ML-HSE06 gives substitutional Si on the B site in Ba<sub>2</sub>BAs<sub>3</sub>Se<sub>13</sub> [P2<sub>1</sub>/c, monoclinic] (remark: further charges may be stable) a transition level ε(+1/0) measured from the VBM of 1.23 eV.
ML-DD-RSH-CAM predicts that substitutional N on the Si site in orthorhombic antiperovskite Ca<sub>3</sub>SiO [Pnma, orthorhombic] (remark: further charges may be stable) has a transition level ε(+1/0) measured from the VBM of 0.36 eV.
ML-r2SCAN with HSE06 band edges predicts that substitutional vanadium on the Be site in BeCN<sub>2</sub> [I-4m2, tetragonal] (remark: further charges may be stable) has a transition level ε(+1/0) measured from the VBM of 2.13 eV.
ML-HSE06 gives substitutional Er on the Zn site in monoclinic ZnWO<sub>4</sub> (remark: further charges may be stable; 4f levels left out) a transition level ε(+1/0) measured from the VBM of 4.06 eV.